Surrogate-model predictions

## P4/nmm ZrSiSe(001) on Pnma CoB(001)
estimated r2SCAN+rVV10 results
work of interfacial separation: 1.3 J/m^2

## Cu3Au (111)/CeO2 (110) (fluorite type)
estimated r2SCAN+rVV10 results
remark: this method failed a lab check: a work of adhesion's change between two substrates
work of separation (WoS): 1.2 J/m^2

## SrPd5 (10-10) (P6/mmm)/Cu3Au (110) (Pm-3m) interface
estimated r2SCAN+rVV10 results
work of interfacial separation: 3.1 J/m^2

## WP2 (010) (Cmc21)/ScAlN2 (010) (Pmc21) [wurtzite (10-10)] interface
estimated r2SCAN+rVV10 results
remark: this method failed a lab check: work of separation
work of interfacial separation: 2.7 J/m^2

## Co(0001) on TaC(001) (rock salt structure)
estimated r2SCAN+rVV10 results
remark: this method has passed no lab check, and failed one on pairs that react
work of separation (WoS): 3.2 J/m^2

## Nb3Si2 (110) (P4/mbm)/TiSi (001) (Pnma) interface
estimated r2SCAN+rVV10 results
work of interfacial separation: 3.8 J/m^2

## NbN (100) (Fm-3m)/V3B2 (110) (P4/mbm) interface
estimated r2SCAN+rVV10 results
work of interfacial separation: 3.8 J/m^2

## Pm-3m HfRu(110) on Cmcm ZrGe2(010)
estimated r2SCAN+rVV10 results
work of interfacial separation: 3.8 J/m^2

## BaAg2 (011) (Imma)/Zr3AlN (001) (Cmcm) interface
estimated r2SCAN+rVV10 results
work of interfacial separation: 1.7 J/m^2

## I4/mmm VNi3(101) on C2/c NdNbO4(010)
estimated r2SCAN+rVV10 results
remark: this method failed a lab check: work of separation
work of interfacial separation: 2.1 J/m^2

## Ir(001) on ScPO4(100) (zircon structure)
estimated r2SCAN+rVV10 results
remark: this method failed a lab check: a work of adhesion's change between two substrates
work of separation (WoS): 0.9 J/m^2

## P63/mmc LiO(10-10) on P63mc GaN(10-10)
estimated r2SCAN+rVV10 results
work of interfacial separation: 0.9 J/m^2